{"formula": "GaAl3O6", "sg": "P-1", "case": "Mg_Ga center", "xc": "ML-r2SCAN with HSE06 band edges", "remark": "further charges may be stable", "transition level above valence band (0/-1) [eV]": 1.69}
{"formula": "cubic MgRh2O4(100)/cubic Gd3Ga5O12(110) interface", "xc": "ML-r2SCAN+rVV10 with HSE06 band edges", "remark": "4f levels left out", "valence offset (film less substrate) [eV]": 1.58}
{"formula": "AlWO3", "sg": "R-3", "xc": "ML-DFT (r2SCAN)", "predicted band gap [eV]": 1.11}
{"formula": "film of cubic AlAs(110) on orthorhombic InGaN2(010) [wurtzite (10-10)]", "xc": "ML-r2SCAN+rVV10", "remark": "this method failed a lab check", "work of separation [J/m²]": 1.75}
{"formula": "BaGaSi2", "sg": "P-6m2", "xc": "ML-DFT (r2SCAN)", "predicted band gap [eV]": 0.00}
{"formula": "LaSe2", "sg": "P2_1/c", "case": "Br_Se center", "xc": "ML-r2SCAN+rVV10 with HSE06 band edges", "remark": "further charges may be stable", "transition level above valence band (+1/0) [eV]": 0.66}
{"formula": "glassy Ag0.43Si0.36Sb0.08Te0.13", "xc": "ML-r2SCAN+rVV10", "remark": "a learned potential made the glass", "density [g/cm³]": 6.57}
{"formula": "glassy Si–N (62 at.% Si and 38 at.% N, 2.659 g/cc)", "xc": "ML-r2SCAN+rVV10", "remark": "a learned potential made the glass", "Young's modulus [GPa]": 178}
{"formula": "Ba8I2BrN4Cl", "sg": "P32", "xc": "ML-r2SCAN+rVV10", "predicted band gap [eV]": 1.38}
{"formula": "TlFeHg2Te2S6", "sg": "P4mm", "xc": "ML-r2SCAN and r2SCAN+rVV10", "electronic permittivity": 9.5}
{"formula": "La3Mn2C5", "sg": "R-3m", "case": "Mn and La on each other's sites, charge: 0", "xc": "ML-DFT (r2SCAN)", "energy to exchange two nearby atoms [eV]": 4.31}
{"formula": "MgS0.4375Se0.5625/In0.125Al0.875Sb on InP(001)", "xc": "ML-HSE06+SOC", "remark": "this method failed a lab check", "hole barrier from the first layer into the second [eV]": -2.49}
{"formula": "C12H16O2", "sg": "P-1", "case": "Al_C center", "xc": "ML-hybrid DFT (HSE06)", "remark": "further charges may be stable", "transition level above valence band (+1/0) [eV]": 1.79}
{"formula": "SrCaAgIn(110)", "sg": "F-43m", "xc": "ML-DFT (r2SCAN)", "surface energy [J/m2]": 0.60}
{"formula": "Li2ZnGeTe2Se2", "sg": "P2_1/m", "case": "V_Li center", "xc": "ML-r2SCAN+rVV10 with HSE06 band edges", "remark": "further charges may be stable", "transition level above valence band (0/-1) [eV]": 0.27}
{"formula": "Rh", "sg": "Fm-3m", "case": "dilute Ru solute", "xc": "ML-DFT (r2SCAN)", "heat of solution from its element [eV]": 0.11}